Rough figures, taken from calculations and perturbed at random

* monoclinic HfO<sub>2</sub>, Y<sub>Hf</sub>–C<sub>O</sub>: approximate HSE06 hybrid DFT pair binding energy for E<sub>F</sub> at midgap (energy cost of separating the pair) 1.1 eV